62.9HfO2–12.4Y2O3–24.7PbO glass (mol%) was studied in ML-r²SCAN with HSE06's shift (remark: a learned potential made the glass; this method failed a lab check), where its estimated E_g (Tauc) equals 3.80 eV.
One platinum and one nickel atom with their lattice sites swapped in NiPt [Cmmm] (charge: 0) was studied in ML-r²SCAN, where its total energy change on exchanging the positions of two nearby atoms equals 0.48 eV.
Within ML-r²SCAN+rVV10 with HSE06 band edges, the Pt3Sn (111)/Ta2O5 (111) interface is found to have an electron barrier height of 1.54 eV.
Within ML-HSE06 with spin–orbit coupling, a Ga0.875In0.125P/Al0.75Ga0.25As0.125P0.875 heterostructure on AlP0.875Sb0.125(001) (remark: this method failed a lab check) is found to have an E_v(In0.125Ga0.875P) - E_v(Al0.75Ga0.25As0.125P0.875) of 0.37 eV.
Within ML-r²SCAN, Sr3Y2P4 [Pnnm] (remark: without LO-TO splitting) is found to have a top zone-centre optical mode of 316 cm^-1.
a LaInO3/NaSbO3 heterostructure on La0.5Bi0.5In0.5Y0.5O3(001) was studied in an ML model of a dielectric-dependent hybrid with spin–orbit coupling (remark: this method failed a lab check), where its E_c(NaSbO3) - E_c(LaInO3) equals -2.92 eV.
Within ML-r²SCAN+rVV10, K4AlCr3Si8S24 [I-4m2] is found to have a m_h of 6.6 m₀.
Within ML-r²SCAN+rVV10, Sb36Hf16S48 glass (remark: a learned potential made the glass) is found to have a mass density ρ_m of 5.49 g/cm^3.
Within ML-r²SCAN+rVV10, Zn2AsN3 [I-42d] is found to have a bulk modulus K of 179 GPa.
Within ML-r²SCAN, K3Cr(CN)6 [P2_1/c] is found to have a high-frequency dielectric constant ε_∞ (r2SCAN) of 2.45.
Ba2Sr4Sb3RhN2 [P1] was studied in ML-r²SCAN, quasi-harmonic to first order, where its mean linear thermal expansion coefficient at 300 K from r2SCAN equals 13.1 ×10⁻⁶ K⁻¹.
amorphous Nb65Ti14Ta12In9 oxide was studied in ML-r²SCAN+rVV10 (remark: a learned potential made the glass), where its modulus of elasticity equals 77 GPa.